These calculated values have been blurred a little, so none is exact.

For a system consisting of amorphous Al₂O₃ covered by RuSr (remark: a learned potential made the glass), the approximate r2SCAN meta-GGA W_sep (unrelaxed) is about 2.4 J/m2.
With approximate r2SCAN meta-GGA, the segregation energy at the most favourable site for As solute in Al at 400 K is about -0.73 eV.
This section concerns the Hg₀.₃₇₅Mg₀.₆₂₅S₀.₈₁₂₅Se₀.₁₈₇₅/CdS interface grown on InP(001), whose conduction band step from Hg₀.₃₇₅Mg₀.₆₂₅S₀.₈₁₂₅Se₀.₁₈₇₅ to CdS in approximate HSE06 + SOC is about -0.2 eV.
With exchange and correlation described by approximate HSE06 hybrid DFT, the three-dimensional migration energy for Nᵢ diffusion in zinc-blende ZnS (F-43m, #216, +1 charge state, unpaired electrons: 2) (remark: If the spin changes on the way, to 0 unpaired electrons, the barrier in r2SCAN could be as low as 1.32 eV; If the spin changes on the way, to 0 unpaired electrons, the barrier in HSE06 could be as low as 1.35 eV; In r2SCAN, in the smaller cell, this record's own spin lies at only 1.59 eV at the highest saddle of the path with 0 unpaired electrons) is 1.84 eV.
The approximate HSE06 hybrid DFT bulk-to-interface segregation energy ΔE_seg (GaAs bulk reference) for germanium substituted for aluminum or gallium at the interface between Al₀.₂₅Ga₀.₇₅As and the GaAs(001) substrate (1.56 x 10^14 cm^-2) is 0.05 eV.
The value we adopt for the approximate HSE06 hybrid DFT (3-/2-) CTL below the CBM of a zinc–vacancy defect pair (Zn_Ga–Vac_Ga) in CuAu-I ordered InGaAs₂ (P-4m2, #115, ordered arrangement of the alloy atoms) (remark: Zn_Ga–v_Ga(-2) is lower with its parts further apart; the host may rearrange around Zn_Ga–v_Ga(-2); Zn_Ga–v_Ga can rearrange into a lower defect; at or just beyond a band edge in HSE06) is about 0.1 eV.
For a system consisting of the cubic ZnGa₂O₄(110)/orthorhombic GdScO₃(001) heterojunction (remark: 4f levels left out), the approximate r²SCAN+rVV10 with HSE06 band edges conduction band step from GdScO₃ to ZnGa₂O₄ is about -2.71 eV.
In the approximate r²SCAN with HSE06 band edges description of PtAl₂ in contact with GaAs(100) (remark: this method failed its lab check), the electron injection barrier is about 0.78 eV.
Question: For Te on P's site next to a vacancy of Ga in zinc-blende GaP (F-43m) (remark: v_Ga can rearrange into a lower defect), what is the binding energy (positive = bound) for Te_P[+] + Vac_Ga[3-] → (Te_P–Vac_Ga)[2-] in approximate HSE06 hybrid DFT? Answer: about 2.1 eV.
